Compound  Functional  Remark  E-modulus [GPa]
amorphous Al34B66 (at.%, 2.911 g/cc)  ML-r2SCAN+rVV10  a learned potential made the glass  321
amorphous Ge15Se26S59 (at.%)  ML-r2SCAN+rVV10  a learned potential made the glass  11
amorphous Ta2O5–ZrO2–WO3–HfO2 (33.3 mol% Ta2O5, 33.3 mol% ZrO2, 24 mol% WO3, 9.3 mol% HfO2)  ML-r2SCAN+rVV10  a learned potential made the glass  83
amorphous SiO2–Y2O3–SnO2 (86.3 mol% SiO2, 9.3 mol% Y2O3, 4.4 mol% SnO2)  ML-r2SCAN+rVV10  a learned potential made the glass  70
amorphous Te80Sb20  ML-r2SCAN+rVV10  a learned potential made the glass  20
amorphous B75Zr25  ML-r2SCAN  a learned potential made the glass; the modulus is about 15% above a fully relaxed glass's  238
amorphous C36Si53H11 at 2.134 g/cm³  ML-r2SCAN+rVV10  a learned potential made the glass  125
amorphous Zr67Zn33 oxide  ML-r2SCAN+rVV10  a learned potential made the glass  127
amorphous La2O3–Nb2O5–Bi2O3–SiO2 (38.9 mol% La2O3, 31.5 mol% Nb2O5, 14.8 mol% Bi2O3, 14.8 mol% SiO2)  ML-r2SCAN+rVV10  a learned potential made the glass  71
amorphous SnO2–HfO2–SiO2 (66 mol% SnO2, 26 mol% HfO2, 8 mol% SiO2)  ML-r2SCAN+rVV10  a learned potential made the glass  127
amorphous As40Ge24Te36  ML-r2SCAN+rVV10  a learned potential made the glass  26
Zr51Pt36Cu8B5 glass (at.%)  ML-r2SCAN  a learned potential made the glass; the modulus is about 15% above a fully relaxed glass's  95
amorphous TiO2–Al2O3–Sc2O3 (55.1 mol% TiO2, 26.1 mol% Al2O3, 18.8 mol% Sc2O3)  ML-r2SCAN+rVV10  a learned potential made the glass  137
amorphous AlO0.67N0.55  ML-r2SCAN+rVV10  a learned potential made the glass  198
amorphous Ge23Sb16Te22S39 (at.%)  ML-r2SCAN+rVV10  a learned potential made the glass  21
Co73Si21C6 glass (at.%)  ML-r2SCAN  a learned potential made the glass; the modulus is about 15% above a fully relaxed glass's  174
amorphous C47H41Sn12 at 1.590 g/cm³  ML-r2SCAN+rVV10  a learned potential made the glass  51
amorphous Nb57Si25Hf18 oxide  ML-r2SCAN+rVV10  a learned potential made the glass  71
amorphous Ti48H52 (at.%, 2.084 g/cc)  ML-r2SCAN+rVV10  a learned potential made the glass  131
Fe58Co14Ta7B21 glass (at.%)  ML-r2SCAN  a learned potential made the glass; the modulus is about 15% above a fully relaxed glass's  181
amorphous Ta81B11H8 (at.%)  ML-r2SCAN  a learned potential made the glass; the modulus is about 15% above a fully relaxed glass's  168
W81Mg19 glass (at.%)  ML-r2SCAN  a learned potential made the glass; the modulus is about 15% above a fully relaxed glass's  165
amorphous Si23Sb56Te4Se17 (at.%)  ML-r2SCAN+rVV10  a learned potential made the glass  33
amorphous Ge13Sb8Te50Se29  ML-r2SCAN+rVV10  a learned potential made the glass  18